At the ML-r²SCAN+rVV10 level, Al3Sc(111) on ZnGa2O4(001) (spinel structure) (remark: this method failed a lab check) shows a work of separation of 1.55 J m⁻².
At the ML-r²SCAN+rVV10 level, the cubic perovskite-structured KTaO3(110)–Ag(001) interface (remark: this method failed a lab check) shows a work of separation of 0.62 J m⁻².
According to ML-r²SCAN+rVV10, the N-terminated ε-Fe2N-structured Ta2N(−12−11)–Co(0001) interface (remark: this method failed a lab check) has a work of separation of 3.65 J m⁻².
At the ML-r²SCAN+rVV10 level, the rock salt-structured LiCl(001)–Ag(001) interface (remark: this method failed a lab check) shows a work of separation of 0.37 J m⁻².
According to ML-r²SCAN+rVV10, the rock salt-structured BaO(001)–Cd(0001) interface (remark: this method failed a lab check) has a work of separation of 0.65 J m⁻².
At the ML-r²SCAN+rVV10 level, the Ta-terminated aluminium diboride-structured TaB2(0001)–NiAl(110) interface (remark: this method failed a lab check) shows a work of separation of 4.49 J m⁻².
According to ML-r²SCAN+rVV10, the ilmenite-structured MgTiO3(10−14)–K(110) interface (remark: this method failed a lab check) has a work of separation of 0.62 J m⁻².
At the ML-r²SCAN+rVV10 level, Rh(001) on Sn-ended CaSnO3(010) (orthorhombic perovskite structure) (remark: this method failed a lab check) shows a work of separation of 2.29 J m⁻².
According to ML-r²SCAN+rVV10, the anti-CdI2-structured Ta2C(0001)–Pd(111) interface (remark: this method failed a lab check) has a work of separation of 5.62 J m⁻².
At the ML-r²SCAN+rVV10 level, the calcite-structured CaCO3(10−14)–Pb(111) interface (remark: this method failed a lab check) shows a work of separation of 0.33 J m⁻².
According to ML-r²SCAN+rVV10, Au(001) on S-ended Ti2SC(0001) (211 MAX structure) (remark: this method failed a lab check) has a work of separation of 1.44 J m⁻².
At the ML-r²SCAN+rVV10 level, the X2 oxyorthosilicate-structured Y2SiO5(001)–NiAl(110) interface (remark: this method failed a lab check) shows a work of separation of 1.10 J m⁻².